Within ML-r2SCAN with HSE06 band edges, hydrogen replacing sulfur (H<sub>S</sub>) in cubic NbCu<sub>3</sub>S<sub>4</sub> (P-43m, cubic) (growth conditions most conducive to defect formation) (remark: further charges may be stable) is found to have a formation energy with Fermi level in mid gap of 2.27 eV.
rhombohedral AlIn<sub>2</sub>CoO<sub>6</sub> (R3, rhombohedral) was studied in ML-HSE06, where its electronic permittivity equals 4.47.
Within ML-r2SCAN with hybrid band edges, the interface between CaTiO<sub>3</sub> and 4H-SiC (remark: a learned potential made the glass; this method failed a lab check) is found to have an electron barrier of -0.19 eV.
Within ML-r2SCAN, the Al(Y) alloy at 600 K is found to have a free energy of segregation to grain boundaries of -0.93 eV.
Within ML-r2SCAN, VTa7 (P4/mmm) is found to have an energy of formation of 0.01 eV/atom.
Within ML-r2SCAN, KUO3 (P63/mmc) is found to have a bulk modulus of 107 GPa.
Within ML-HSE06, monoclinic NpPb<sub>2</sub>K<sub>3</sub>Se<sub>6</sub> (C2/m, monoclinic) is found to have an estimated band gap of 0.50 eV.
Within ML-r2SCAN+rVV10, SnO monolayer on a TiSe<sub>2</sub> electrode is found to have a unrelaxed work of separation of 0.24 J/m².
Within ML-HSE06+SOC, the InP/In<sub>0.5625</sub>Al<sub>0.4375</sub>As<sub>0.9375</sub>P<sub>0.0625</sub> heterojunction on a (001) GaAs substrate (remark: this method failed a lab check) is found to have an electron barrier from the first layer into the second of 0.22 eV.
Within ML-HSE06, K4BaSrPb2Br12 (P21/c) is found to have an estimated band gap of 4.60 eV.
Within ML-r2SCAN, MgHfN2 (R-3m) (at 300 K) is found to have an isotopically pure lattice thermal conductivity of 18.0 W/(m K).
Ru on Ba's site in Ba2Ru2S7 (Imma) was studied in ML-HSE06 (remark: further charges may be stable), where its transition level above valence band (+1/0) equals 0.44 eV.
Within ML-PBEsol, triclinic Zn<sub>2</sub>Be<sub>4</sub>MgCaO<sub>8</sub> (P-1, triclinic) is found to have a bulk modulus of 156 GPa.
A hydrogen interstitial (H<sub>i</sub>) in tetragonal PtPdS<sub>2</sub> (P4<sub>2</sub>/m, tetragonal) was studied in an ML model of the study of a defect (r2SCAN+rVV10, against HSE06's band edges) (remark: further charges may be stable), where its defect's formation energy in mid-gap, under the growth that favours it equals 0.55 eV.
Np migration by the vacancy mechanism in Na3NpS4 (P2/c) (charge: 2, path: the easiest) was studied in ML-HSE06 on a learned potential's paths, where its migration barrier equals 1.64 eV.
Within ML-r2SCAN, a LaCu<sub>2</sub>/Si(001) Schottky junction, with interfacial Te is found to have an interface energy of -0.55 J/m².